Estimated by a model fitted to DFT

Compound	System	Theory	Remark	Result
m-HfO2	first-neighbour pair formed by a single Be interstitial and the Ni interstitial	ML-predicted HSE06	shallow levels aren't counted	energy of the +2/0 transition above the valence band top 4.23 eV
monoclinic ZrO2	Be at a site normally held by Zr with Ca occupying one Zr site as its nearest neighbour	surrogate HSE06	shallow levels aren't counted	0/-1 ionization level above the VBM 1.36 eV